| crystal | space group | system | functional | RPBE adsorption energy of CO [eV] |
|---|---|---|---|---|
| CoFe₆Si | R3̄m, rhombohedral | (0001) facet | ML-RPBE | -1.4 |